{"compound": "Ga12V5Y10Si18", "space_group": "R3m, rhombohedral", "method": "ML-r2SCAN", "Fermi-level density of states [per eV per atom]": 0.263}